Estimated by a model fitted to DFT

We ran ML-estimated r2SCAN+rVV10 on a B2 HoRh(111)/hexagonal V2AlC(0001) stack and found that its work of separation is 4.3 J/m².

When a B2 TiTc(110)/monoclinic Nb2Se3(10-1) stack is calculated with ML-estimated r2SCAN+rVV10, the work of separation is 2.2 J/m².

When an orthorhombic TiSi(210)/fcc Pb(100) stack is calculated with ML-estimated r2SCAN+rVV10, the work of separation is 1.3 J/m².

We ran ML-estimated r2SCAN+rVV10 on I41md NbP(103) on Fm-3m SnTe(100) (remark: this method failed a lab check: work of separation) and found that its work of separation is 0.9 J/m².

When a hexagonal WC(10-11)/α-Pt2Si(100) stack is calculated with ML-estimated r2SCAN+rVV10, the work of separation is 3.9 J/m².

We ran ML-estimated r2SCAN+rVV10 on P63/mcm Sc5Si3(0001) on I41md TaAs(103) and found that its work of separation is 2.3 J/m².

When Al-terminated V2AlC(0001) (211 MAX type) covered by Sr(001) is calculated with ML-estimated r2SCAN+rVV10 (remark: this method has passed no lab check, and failed one on pairs that react), the work of separation is 1.4 J/m².

We ran ML-estimated r2SCAN+rVV10 on Fm-3m Pb(111) on P63/mmc TaS2(0001) and found that its work of separation is 0.9 J/m².